Properties predicted by machine learning for real and hypothetical materials (not calculations):

the (001) O7 Si3 Sn1 surface (space group P2$_1$/m) was studied in ML-r²SCAN, where its surface energy per unit area equals 0.63 J m⁻². Within ML-r²SCAN, the (201) face of Ta-Zn compound Ta$_2$Zn (space group P4$_2$/mnm) is found to have a surface energy per unit area of 2.55 J m⁻².